A fitted model's guesses for known or invented materials (not calculations)

PbC$_{2}$O$_{4}$ in C2/c was studied in ML-r²SCAN+rVV10, where its mean electron effective mass equals 3.3 m_e.
cesium rubidium tin telluride (Cs$_{3}$RbSnTe$_{3}$) in R$\bar{3}$ was studied in ML-r²SCAN+rVV10, where its mean electron effective mass equals 1.39 m_e.
rubidium cadmium bromide (Rb$_{6}$CdBr$_{8}$) in C2/m was studied in ML-r²SCAN+rVV10, where its mean electron effective mass equals 0.51 m_e.
Within ML-r²SCAN+rVV10, TmLuO2(O2) in P2/m is found to have a mean electron effective mass of 1.37 m_e.
Within ML-r²SCAN+rVV10, InGa3S5 in R32 is found to have a mean electron effective mass of 0.94 m_e.
Within ML-r²SCAN+rVV10, lithium titanium chloride (Li$_{2}$TiCl$_{6}$) in Fm$\bar{3}$m is found to have a mean electron effective mass of 3.9 m_e.
Within ML-r²SCAN+rVV10, Cs$_{2}$TeCl$_{6}$ in Fm$\bar{3}$m is found to have a mean electron effective mass of 0.70 m_e.
zinc tin oxide (Zn$_{2}$SnO$_{4}$) in Imma was studied in ML-r2SCAN meta-GGA, where its mean electron effective mass equals 0.250 m_e.
Within ML-r²SCAN+rVV10, C$_{10}$H$_{9}$PO in P2$_{1}$ is found to have a mean electron effective mass of 4.8 m_e.
RbK3Cu2As2 in Pm was studied in ML-r²SCAN+rVV10, where its mean electron effective mass equals 0.39 m_e.
Zr$_{6}$Mn$_{2}$Sr$_{7}$BaO$_{24}$ in Amm2 was studied in ML-r²SCAN+U, where its mean electron effective mass equals 1.08 m_e.
LaBiBr6 in P-6 was studied in ML-r²SCAN+rVV10, where its mean electron effective mass equals 4.3 m_e.
Na₂UMoO₆ in No. 14 was studied in ML-r²SCAN+U, where its mean electron effective mass equals 2.05 m_e.
LiYPtSn intermetallic in F$\bar{4}$3m was studied in ML-r2SCAN meta-GGA, where its mean electron effective mass equals 0.94 m_e.
As28F24N6 in P-1 was studied in ML-r²SCAN+rVV10, where its mean electron effective mass equals 4.3 m_e.
Within ML-r2SCAN meta-GGA, RbBS$_{2}$O$_{8}$ in P4/ncc is found to have a mean electron effective mass of 0.58 m_e.